Estimates, from a fitted model

KAl1.12Te0.88O6 has an ML-estimated energy gap of approximately 4.9 eV.